ML-HSE06 predicts that As2Se (#1) has an estimated band gap of 1.11 eV. ML-DD-r²SCANH with spin-orbit coupling predicts that CdAsO2Cl (#11) has an estimated band gap of 4.82 eV. ML-HSE06 gives C17H13ClF4O (P-1) an estimated band gap of 4.09 eV. ML-HSE06 gives HfV2Al4 (I4/mmm) an estimated band gap of 0.00 eV. ML-HSE06 gives K2Si2S5·10H2O (C2) an estimated band gap of 5.03 eV. ML-HSE06 gives Ba3YU2O9 (#8) an estimated band gap of 2.34 eV. ML-G0W0 with spin-orbit coupling predicts that ZnO2 (Pnnm) has an estimated band gap of 4.44 eV. ML-HSE06 predicts that ScCuIr2S6O (#4) has an estimated band gap of 0.56 eV. ML-HSE06 gives Cs2ScIO3 (#4) an estimated band gap of 4.10 eV. ML-G0W0 with spin-orbit coupling gives Sr2TiSnO6 (#225) an estimated band gap of 5.30 eV. ML-HSE06 predicts that Sr4La3YCuAg3Se12 (Pnma) has an estimated band gap of 2.07 eV. ML-HSE06 predicts that BaLaAlTiO6 (#99) has an estimated band gap of 3.86 eV. ML-HSE06 gives PbY2Si2S8 (Cc) an estimated band gap of 3.32 eV. ML-DD-r²SCANH with spin-orbit coupling gives Ra3Pb6S2Se7 (#162) an estimated band gap of 1.27 eV. ML-DD-r²SCANH gives Si2BeP (#122) an estimated band gap of 1.15 eV. ML-PBE0 predicts that CoSc7Bi24O48 (#5) has an estimated band gap of 3.48 eV. ML-HSE06 gives CaAc2ZrO6 (#14) an estimated band gap of 5.93 eV. ML-HSE06 predicts that Yb6Cd3Se8S4 (#8) has an estimated band gap of 1.29 eV. ML-HSE06 gives P13H11CuBiO6 (P-1) an estimated band gap of 3.02 eV. ML-HSE06 with spin-orbit coupling gives LiGdPtSn (F-43m) an estimated band gap of 0.68 eV. ML-HSE06 predicts that Sr24NbV15O64 (#160) has an estimated band gap of 5.24 eV. ML-HSE06 gives Mn2(H4TeO6)(H6TeO6)·2H2O (#2) an estimated band gap of 3.11 eV. ML-G0W0 with spin-orbit coupling gives K2AgSb (#63) an estimated band gap of 1.99 eV. ML-HSE06 predicts that K6MoP4 (#186) has an estimated band gap of 1.38 eV.